Machine-learning estimates for known or invented materials.

When triclinic Al$_{4}$Ba$_{7}$CdS$_{20}$Y$_{4}$ (P$\bar{1}$) is calculated with ML-HSE06, the electronic polarisability is 85 Å³ per formula unit.
We ran ML-HSE06 on orthorhombic CdTeO$_{3}$ (cadmium tellurite) (Pnma) and found that its electronic polarisability is 9.0 Å³ per formula unit.
We ran ML-HSE06 on monoclinic Er$_{3}$FO$_{10}$Si$_{3}$ (P2$_{1}$/c) and found that its electronic polarisability is 19.9 Å³ per formula unit.
We ran ML-HSE06 on Sr3La2TeO9 (C2/m) and found that its electronic polarisability is 25.8 Å³ per formula unit.
When LuTa7O19 (P-6c2) is calculated with ML-HSE06, the electronic polarisability is 44.6 Å³ per formula unit.
When orthorhombic GaH$_{3}$O$_{3}$ (P2$_{1}$2$_{1}$2$_{1}$) is calculated with ML-r2SCAN, the electronic polarisability is 4.94 Å³ per formula unit.
We ran ML-r2SCAN on hexagonal C$_{6}$CoLaN$_{6}$ (P6$_{3}$/mmc) and found that its electronic polarisability is 24.3 Å³ per formula unit.
When orthorhombic ZnSnO$_{3}$ (zinc metastannate) (Pnma) is calculated with ML-r2SCAN, the electronic polarisability is 7.0 Å³ per formula unit.
We ran ML-r2SCAN on monoclinic As$_{2}$CdO$_{8}$Zr (C2/m) and found that its electronic polarisability is 18.0 Å³ per formula unit.
When Sr3Mg2Cu2Sb4 (P-3m1) is calculated with ML-r2SCAN and r2SCAN+rVV10, the electronic polarisability is 54.3 Å³ per formula unit.
We ran ML-r2SCAN on CaAlAsO (P63mc) and found that its electronic polarisability is 11.0 Å³ per formula unit.
When orthorhombic Ba$_{3}$CaCoO$_{10}$Zr$_{2}$ (Pnnm) is calculated with ML-HSE06, the electronic polarisability is 32.2 Å³ per formula unit.